Surrogate-model predictions

{"compound": "monoclinic HfO2", "space_group": "P21/c", "system": "Re on Hf's site next to Ti on Hf's site", "method": "estimated HSE06", "pairing energy (positive = bound) for Re_Hf^{•} + Ti_Hf^{×} → (Re_Hf-Ti_Hf)^{•} [eV]": 0.07}
{"compound": "4H-silicon carbide", "space_group": "P63mc", "system": "fluorine at an interstitial site adjacent to a bismuth-for-silicon substitution", "method": "surrogate HSE06", "pairing energy (positive = bound) for Bi_Si′ + F_i′ → (Bi_Si-F_i)′′ [eV]": 0.12}
{"compound": "beta-silicon nitride", "space_group": "P63/m", "system": "manganese at an interstitial site adjacent to a phosphorus-for-silicon substitution", "method": "surrogate HSE06", "remark": "shallow levels aren't counted", "transition level ε(+1/0) measured from the VBM [eV]": 2.95}
{"compound": "zinc-blende SiGe", "space_group": "F-43m", "system": "P on Si's site next to vanadium (V, which isn't a vacancy) on Si's site, an ordered alloy", "method": "ML-estimated HSE06", "pairing energy (positive = bound) for P_Si^{•} + vanadium_Si^{×} → (P_Si-vanadium_Si)^{•} [eV]": 0.07}